Estimates, from a fitted model

For each compound: ML-estimated band gap [eV]; ML-estimated Debye temperature θ_D [K]; ML-estimated elastic modulus [GPa]; ML-estimated thermal conductivity [W/(m K)]
Sn₂SbS₁.₉Se₀.₁I₃ is 1.60 146 24.6 0.53
CuLiCSeO₅ is 3.22 336 50.0 1.57
MoCl₆ is 2.11 170 17.5 1.47
K₀.₄₅Cs₀.₅₅Cl is 8.15 171 21.3 1.23
Na₂(N₃)I is 4.50 228 25.9 1.74
LiBiC2O6 is 3.96 342 71 1.43
Sr₀.₇₅Ca₀.₂₅O is 5.67 454 151 5.4
Sr4Sb2O is 1.34 243 69 1.15